Machine-learning estimates, not calculations

Q: What does ML-predicted HSE06 give for substitutional P on the Al site and Si on the Al sublattice on neighbouring sites in α-Al2O3 (remark: shallow levels aren't counted)?
A: The -1/-3 ionization level above the VBM is 6.79 eV.